Machine-learning estimates, not calculations

Task: estimate the estimated HSE06 result for Mo incorporated on the Ga sublattice neighboring Zr incorporated on the Ga sublattice in β-gallium sesquioxide in #12.
Answer: binding energy (positive if they attract) (Mo_Ga(0) + Zr_Ga(+1) → Mo_Ga–Zr_Ga(+1)) 0.08 eV